PrMg(110) (Pm-3m) on BiAlO3(11-20) (R3c); ML-r2SCAN+rVV10 (remark: this method failed a lab check); ideal work of separation: 3.46 J m⁻²
Pm-3m LaZn(100) on 4H SiC(10-10); ML-r2SCAN+rVV10 (remark: this method failed a lab check); ideal work of separation: 3.22 J m⁻²